These calculated values have been blurred a little, so none is exact

approximate r2SCAN gives Al_B + V_B complex, q = -3 in zinc-blende BAs (remark: The r2SCAN search in 216 sites also met a path whose top is at only about 3.4 eV) an activation energy for migration (in all three dimensions) of 3.49 eV.